AuTlS2 (R-3m) / ML-r2SCAN+rVV10 shifted to the HSE06 gap / E_onset (direct absorption, α = 10/μm) 2.5 eV
C3H11N6O3PS2 (P-1) / ML-r2SCAN+rVV10 shifted to the HSE06 gap / E_onset (direct absorption, α = 10/μm) 4.9 eV
RhNiMg14O16 (Pmmm) / ML-r2SCAN+U shifted to the HSE06 gap / E_onset (direct absorption, α = 10/μm) 4.3 eV
UO2Br2·3H2O (P21/c) / ML-r2SCAN+rVV10 shifted to the HSE06 gap / E_onset (direct absorption, α = 10/μm) 3.7 eV
C4H10O2SSn (Pnma) / ML-r2SCAN+rVV10 shifted to the HSE06 gap / E_onset (direct absorption, α = 10/μm) 5.9 eV
CdK2SiSe4 (Fddd) / ML-r2SCAN+rVV10 shifted to the HSE06 gap / E_onset (direct absorption, α = 10/μm) 4.0 eV
BiIn3Mn8I4N8 (P21/m) / ML-r2SCAN shifted to the HSE06 gap / E_onset (direct absorption, α = 10/μm) 2.5 eV
Gd2S2ICl (Pmm2) / ML-r2SCAN+rVV10 shifted to the HSE06 gap / E_onset (direct absorption, α = 10/μm) 4.1 eV
Be3B2H3Br3Cl4 (Pc) / ML-r2SCAN+rVV10 shifted to the HSE06 gap / E_onset (direct absorption, α = 10/μm) 6.5 eV
MgNb6V2Re2O27 (P21/m) / ML-r2SCAN shifted to the HSE06 gap / E_onset (direct absorption, α = 10/μm) 3.5 eV
CuSbS2 (Cc) / ML-r2SCAN shifted to the HSE06 gap / E_onset (direct absorption, α = 10/μm) 2.0 eV
V2BiScO8 (I-4m2) / ML-r2SCAN shifted to the HSE06 gap with spin–orbit coupling / E_onset (direct absorption, α = 10/μm) 3.9 eV
Sr6HfS8 (Fm-3m) / ML-r2SCAN shifted to the HSE06 gap / E_onset (direct absorption, α = 10/μm) 4.0 eV
CsCrF4 (P21/c) / ML-r2SCAN+U shifted to the HSE06 gap / E_onset (direct absorption, α = 10/μm) 7.4 eV
Bi2MgO4 (Cc) / ML-r2SCAN+rVV10 shifted to the HSE06 gap / E_onset (direct absorption, α = 10/μm) 3.9 eV
Rh6CuSe3O19 (P1) / ML-r2SCAN shifted to the HSE06 gap / E_onset (direct absorption, α = 10/μm) 2.4 eV